* CsLiZrS3 (No. 63): ML-r2SCAN+rVV10 elastic constant (C66) 17.1 GPa